formula; method; remark; reversible work per unit area to separate the interface into two free surfaces [J m-2]
interface between Au(001) and Ti-terminated 211 MAX-structured Ti2AlC(0001); ML-r2SCAN+rVV10; this method failed a lab check; 4.57
interface between Ni(001) and scheelite-structured BaWO4(001); ML-r2SCAN+rVV10; this method failed a lab check; 1.01
interface between RuAl(110) and rock salt-structured ZrN(110); ML-r2SCAN+rVV10; this method failed a lab check; 3.49
Ru(0001) on ZnAl2O4(001) (spinel structure); ML-r2SCAN+rVV10; this method failed a lab check; 1.18
Cu(001) on Ta2C(01−11) (anti-CdI2 structure); ML-r2SCAN+rVV10; this method failed a lab check; 3.48
interface between Ta(110) and antifluorite-structured Na2O(111); ML-r2SCAN+rVV10; this method failed a lab check; 0.59
interface between Pt3Sn(111) and rock salt-structured TiN(110); ML-r2SCAN+rVV10; this method failed a lab check; 3.07
interface between Ni(111) and wolframite-structured InTaO4(010); ML-r2SCAN+rVV10; this method failed a lab check; 1.64
interface between Rh(111) and ThH2-structured Pt2Si(100); ML-r2SCAN+rVV10; this method failed a lab check; 3.90
interface between Cr(110) and Zr-terminated orthorhombic perovskite-structured CaZrO3(010); ML-r2SCAN+rVV10; this method failed a lab check; 1.92
interface between Ce(111) and litharge-structured SnO(001); ML-r2SCAN+rVV10; this method failed a lab check; 1.09
interface between V(110) and TiO2-terminated cubic perovskite-structured SrTiO3(001); ML-r2SCAN+rVV10; this method failed a lab check; 2.98